Estimates for ideal, clean interfaces

When Pm-3m TlCl(110) on Im-3 IrSb3(110) is calculated with ML-r2SCAN+rVV10, the work of separation is 0.6 J m-2.

When P-6m2 MoC(11-20) on Aem2 Ta3S2(010) is calculated with ML-r2SCAN+rVV10, the work of separation is 1.4 J m-2.

When a PtAl (110)/LaS (100) stack is calculated with ML-r2SCAN+rVV10, the work of separation is 2 J m-2.

When a BiF3 (100)/BaCu2Se2 (101) stack is calculated with ML-r2SCAN+rVV10, the work of separation is 1.1 J m-2.

When a Pa (110)/Li2AgSb (100) stack is calculated with ML-r2SCAN+rVV10 (remark: this method failed a lab check: work of separation), the work of separation is 2.2 J m-2.

We ran ML-r2SCAN+rVV10 on a Be2C (111)/GaAs (111)A stack and found that its work of separation is 0.6 J m-2.

When a LiGa (111)/HoTl (110) stack is calculated with ML-r2SCAN+rVV10, the work of separation is 1.4 J m-2.

When a ScPt (111)/Li2CeP2 (0001) stack is calculated with ML-r2SCAN+rVV10 (remark: this method failed a lab check: work of separation), the work of separation is 1.5 J m-2.

When a Nb3Ge (110)/SrBi2O4 (100) stack is calculated with ML-r2SCAN+rVV10 (remark: this method failed a lab check: work of separation), the work of separation is 1.6 J m-2.

When an Al5C3N (0001)/CsF (100) stack is calculated with ML-r2SCAN+rVV10, the work of separation is 0.6 J m-2.

We ran ML-r2SCAN+rVV10 on Fm-3m LaSb(100) on Fm-3m GdSb(100) and found that its work of separation is 1.3 J m-2.

We ran ML-r2SCAN+rVV10 on Cu (111) in contact with C (001) (diamond type) (remark: this method failed its lab check) and found that its work of separation is 2.7 J m-2.

We ran ML-r2SCAN+rVV10 on NiAl(110) on Si3N4(0001) (β-silicon nitride structure) (remark: this method failed its lab check) and found that its work of separation is 2.1 J m-2.

We ran ML-r2SCAN+rVV10 on Fd-3m NdMg2(111) on Fm-3m K2PdCl6(111) (remark: this method failed a lab check: work of separation) and found that its work of separation is 2.5 J m-2.

We ran ML-r2SCAN+rVV10 on Fd-3m HfW2(110) on I4mm BaSrTi2O6(100) [perovskite (110)] (remark: this method failed a lab check: work of separation) and found that its work of separation is 2.7 J m-2.

We ran ML-r2SCAN+rVV10 on an In (001)/Bi2O2Te (101) stack (remark: this method failed a lab check: work of separation) and found that its work of separation is 0.7 J m-2.